Rough figures, taken from calculations and perturbed at random

Formula & Space group & Case & Functional & Remark & Result \\
\hline
4H-SiC & P63mc & As on Si's site next to a vacancy of Si & approximate DFT-HSE06 & As_Si–v_Si(+1) can rearrange into a lower defect; As_Si–v_Si(0) can rearrange into a lower defect; As_Si–v_Si can rearrange into a lower defect & transition level below conduction band (+1/0) 2.57 eV \\
wurtzite gallium nitride & - & interstitial Ge diffusion, 2+ charge state & approximate DFT-r2SCAN & - & migration barrier (within the (0 0 1) plane) 1.06 eV \\
anatase titanium dioxide & I4₁/amd & vacancy–H defect pair (V(O)–Hᵢ) & approximate DFT-HSE06 & the atom fills the vacancy & binding energy (positive if they attract) (between neutral defects) 0.95 eV \\
sinoite (disilicon dinitride oxide) & - & Al–vacancy defect pair (Al(Si)–V(N)) & approximate DFT-HSE06 & Al_Si–v_N can rearrange into a lower defect & transition level above valence band (-1/-2) 3.93 eV \\
2H-aluminum nitride & - & Ga–N defect pair (Ga(Al)–Nᵢ) & approximate DFT-HSE06 & - & binding energy (positive if they attract) (Ga_Al(0) + N_i(0) → Ga_Al–N_i(0)) -0.25 eV \\
monoclinic HfO2 & P21/c & Lu on Hf's site next to Y on Hf's site & approximate DFT-HSE06 & the host may rearrange around Lu_Hf–Y_Hf(+2); the host may rearrange around Y_Hf(+1) & binding energy (positive if they attract) (Lu_Hf(+1) + Y_Hf(+1) → Lu_Hf–Y_Hf(+2)) 0.87 eV \\
beta-gallium oxide & - & Al–N defect pair (Al(Ga)–N(O)) & approximate DFT-HSE06 & - & binding energy (positive if they attract) (Fermi level at the conduction band's bottom) -0.18 eV \\
cubic C (carbon) & Fd3̄m & Be–P defect pair (Be(C)–P(C)) & approximate DFT-HSE06 & - & binding energy (positive if they attract) (Be_C(-1) + P_C(+1) → Be_C–P_C(0)) 1.32 eV \\
cubic scandium oxide & - & Mg–vacancy defect pair (Mg(Sc)–V(Sc)) & approximate DFT-HSE06 & - & transition level below conduction band (0/-1) 4.75 eV \\
rutile germanium dioxide & P4₂/mnm & Sb–vacancy defect pair (Sb(Ge)–V(Ge)) & approximate DFT-HSE06 & - & transition level below conduction band (-2/-3) 1.4 eV \\
monoclinic zirconia & - & F–Y defect pair (F(O)–Y(Zr)) & approximate DFT-HSE06 & - & binding energy (positive if they attract) (between neutral defects) 4.92 eV \\
In2O3 & Ia-3 & Ti migration by the vacancy mechanism, bixbyite, on In's site, paired with a vacancy of In, charge -2 & approximate DFT-r2SCAN & The lowest form's or the saddle's largest moves, in the smaller cell and then in HSE06, add up to over 0.8 Å, so HSE06's value is less sure & migration barrier (in all three dimensions) 2.54 eV \\
c-silicon & - & As–B defect pair (As(Si)–B(Si)) & approximate DFT-HSE06 & - & binding energy (positive if they attract) (As_Si(+1) + B_Si(-1) → As_Si–B_Si(0)) 0.45 eV \\
bixbyite yttrium oxide & - & interstitial Ar diffusion, neutral charge state & approximate DFT-HSE06 & - & migration barrier (in all three dimensions) 1.69 eV \\
monoclinic ordered Hf₀.₅Zr₀.₅O₂ & Pc & Al–Ta defect pair (Al(Zr)–Ta(Hf)), atomically ordered alloy & approximate DFT-HSE06 & - & transition level above valence band (0/-1) 4.89 eV \\
α-quartz silica & - & P–F defect pair (P(Si)–Fᵢ) & approximate DFT-HSE06 & P_Si–F_i(0) is lower with its parts further apart & transition level above valence band (+1/0) 0.91 eV \\